| crystal | symmetry | case | functional | remark | result |
|---|---|---|---|---|---|
| Ca5Sc2In3Hg3Au2 | Pnma | Ca migration by the interstitial mechanism, path: the easiest | ML-r2SCAN on a learned potential's paths | - | migration energy barrier 0.4 eV |
| Mg2Ta6O15(TeO3)2 | C2/m | V_Mg migration, ion charge: 2, path: the easiest | ML-r2SCAN on a learned potential's paths | - | migration energy barrier 2.6 eV |
| Zn3CrN4 | Pmn21 | - | ML-r2SCAN | without LO-TO splitting | maximum zone-center phonon frequency (no LO-TO splitting) 845 cm⁻¹ |
| In0.125Ga0.875N/In0.25Ga0.75N on ZnO(10−10) | - | - | ML-HSE06 + spin-orbit coupling | this method failed a lab check | valence band offset of In0.125Ga0.875N with respect to In0.25Ga0.75N -0.1 eV |
| glassy TaTiPbOx (Ta:Ti:Pb = 41:42:17) | - | - | ML-r2SCAN | a learned potential made the glass | static relative permittivity 24 |
| ZrZnIn(001) slab | Pnma | - | ML-RPBE | - | ΔE_H (RPBE) -0.4 eV |
| Y4FeAg14Au5 | Pmmm | - | ML-r2SCAN | - | ħω_p 3.7 eV |
| glassy AlHfZnZrOx (Al:Hf:Zn:Zr = 54:28:13:5) | - | - | ML-r2SCAN+rVV10 | a learned potential made the glass | mass density 5.8 g/cm3 |